Throughout this document, values are a machine-learned model's estimates of what the named functional would produce, not calculations or measurements. Some random noise has been added.

The Eb (neutral defects, isolated defects minus complex) obtained with ML-predicted HSE06 for a Ru–Re defect pair (Ru_Si–Re_Ge) in zinc-blende SiGe (atomically ordered alloy) is 1.18 eV.
ML-predicted HSE06 E$_{bind}$ (positive = bound) for neutral defects for the (Nb$_{\mathrm{Ge}}$ + Nb$_{\mathrm{i}}$) complex in zincblende Si$_{0.5}$Ge$_{0.5}$ (F-43m, #216, compositionally ordered alloy): 1.6 eV.
For the E$_b$ (neutral defects, positive = bound) for the V$_{\mathrm{Si}}$–N$_{\mathrm{Ge}}$ pair in zinc blende Si$_{0.5}$Ge$_{0.5}$ (ordered arrangement of the alloy atoms), the ML-predicted HSE06 value is 2.23 eV.
The E_b (neutral defects, > 0 is attractive) for the Co–Sn complex (Co_{Ge}–Sn_{Ge}) in α-germanium, according to ML-predicted HSE06, is 0.24 eV.
Q: What is the ML-predicted HSE06 total cluster binding energy for a vacant site bordered by one Ga and three Al in substitutional positions in diamond cubic silicon (remark: all defects neutral)? A: about 4.7 eV.
Entry for a pair made of a vanadium interstitial and substitutional Na in Si-I: ML-predicted HSE06 E_b for neutral defects (positive = bound) = 2.48 eV.
With ML-predicted HSE06, the pairing energy for neutral pair from neutral constituents (positive means attraction) for a complex of tungsten on the silicon site and barium on the silicon site in zinc-blende Si₀.₅Ge₀.₅ (chemically ordered alloy) is 1.0 eV.
When a Nb–Fe defect pair (Nb_Si–Fe_Si) in zinc-blende SiGe (ordered alloy) is treated with ML-predicted HSE06, the association energy (energy released on pairing) for neutral defects is about 1.18 eV.
Using ML-predicted HSE06, we find that the binding energy (positive if they attract) (between neutral defects) for a hydrogen–gold defect pair (H_Si–Au_Si) in zinc-blende Si0.5Ge0.5 (ordered alloy) is 1.0 eV.
The short answer is that the ML-predicted HSE06 E_b for neutral defects (positive means attraction) for the Zn–Pd complex (Zn_i–Pd_Si) in zinc-blende Si0.5Ge0.5 (ordered arrangement of the alloy atoms) is about 2.01 eV.
ML-predicted HSE06 puts the association energy for neutral defects (positive = bound) for F_i-Ag_Ge in diamond-cubic Ge at 0.88 eV.
ML-predicted HSE06 binding energy (positive if they attract) (between neutral defects) for the hafnium–nitrogen complex (Hf_Ge–N_Ge) in α-germanium: 2.4 eV.
Going by ML-predicted HSE06, the neutral-interstitial binding energy for one Ag atom in an interstitial position bound to a cluster of two Mg substituted next to a vacancy in diamond cubic Si (Fd-3m, no. 227) should be about 3.4 eV.
We consider the Br–Ru complex (Br_Si–Ru_i) in zinc blende Si0.5Ge0.5 (an ordered alloy), for which the ML-predicted HSE06 complex binding energy (neutral defects, positive means attraction) is 1.8 eV.
For the Ru_i defect attached to the SnV cluster in diamond cubic Si, the neutral-interstitial binding energy at the ML-predicted HSE06 level of theory is 3.0 eV.
The predicted pairing energy for neutral defects (positive if bound) for Mo_Ge–B_Ge in Ge, using ML-predicted HSE06, is 0.5 eV.
